| Formula | Theory | Remark | Predicted optical band gap (Tauc) [eV] |
|---|---|---|---|
| amorphous Hf79Si14W7 oxide | ML-r²SCAN with HSE06's shift | a learned potential made the glass; this method failed a lab check | 4.5 |
| a-Ti$_{0.48}$Ta$_{0.26}$Si$_{0.26}$O$_{2.13}$ | ML-r²SCAN with HSE06's shift | a learned potential made the glass; this method failed a lab check | 4.3 |
| a-Ge$_{17}$Se$_{48}$Te$_{16}$Zr$_{19}$ | ML-r²SCAN with HSE06's shift | a learned potential made the glass; this method failed a lab check | 1.3 |
| amorphous Si51Ge31Nb18 oxynitride with 10% N | ML-r²SCAN with HSE06's shift | a learned potential made the glass; this method failed a lab check | 4.3 |
| amorphous Sr32Si31B20Al17 oxide | ML-r²SCAN with HSE06's shift | a learned potential made the glass; this method failed a lab check | 6.3 |
| a-Zr$_{0.73}$Nb$_{0.19}$La$_{0.08}$O$_{2.055}$ | ML-r²SCAN with HSE06's shift | a learned potential made the glass; this method failed a lab check | 4.5 |
| a-Te$_{0.49}$Hf$_{0.34}$Zr$_{0.17}$O$_{2}$ | ML-r²SCAN with HSE06's shift | a learned potential made the glass; this method failed a lab check | 3.9 |
| amorphous Si oxynitride with 41% N | ML-r²SCAN with HSE06's shift | a learned potential made the glass; this method failed a lab check | 5.2 |
| a-As$_{9}$P$_{6}$Se$_{85}$ | ML-r²SCAN with HSE06's shift | a learned potential made the glass; this method failed a lab check | 1.5 |
| a-Ta$_{0.68}$Ti$_{0.32}$O$_{2.34}$ | ML-r²SCAN with HSE06's shift | a learned potential made the glass; this method failed a lab check | 4.3 |
| a-Si$_{0.68}$Sn$_{0.16}$Mg$_{0.16}$O$_{x}$N$_{y}$ (N/(N+O) = 0.49) | ML-r²SCAN with HSE06's shift | a learned potential made the glass; this method failed a lab check | 3.8 |
| a-Ge$_{12}$Sb$_{28}$Sn$_{23}$Te$_{37}$ | ML-r²SCAN with HSE06's shift | a learned potential made the glass; this method failed a lab check | 0.3 |
| a-Hf$_{0.73}$Al$_{0.22}$Nb$_{0.05}$O$_{1.915}$ | ML-r²SCAN with HSE06's shift | a learned potential made the glass; this method failed a lab check | 4.7 |
| a-La$_{0.55}$Al$_{0.24}$Y$_{0.21}$O$_{x}$N$_{y}$ (N/(N+O) = 0.35) | ML-r²SCAN with HSE06's shift | a learned potential made the glass; this method failed a lab check | 3.2 |
| a-Ge$_{20}$S$_{33}$Se$_{47}$ | ML-r²SCAN with HSE06's shift | a learned potential made the glass; this method failed a lab check | 2.0 |
| amorphous Sb27S51Se22 | ML-r²SCAN with HSE06's shift | a learned potential made the glass; this method failed a lab check | 1.5 |